{"compound": "glassy 63.6SiO2-29.9La2O3-6.5ZnO (mol%)", "method": "ML-r²SCAN", "remark": "a learned potential made the glass", "low-frequency dielectric constant": 13.7}
{"compound": "glassy Ge32As36Se32", "method": "ML-r²SCAN", "remark": "a learned potential made the glass", "low-frequency dielectric constant": 15.8}
{"compound": "amorphous Al69Co31 oxide", "method": "ML-r²SCAN", "remark": "a learned potential made the glass", "low-frequency dielectric constant": 10.1}
{"compound": "amorphous Si54Fe25B21 oxide", "method": "ML-r²SCAN", "remark": "a learned potential made the glass", "low-frequency dielectric constant": 4.90}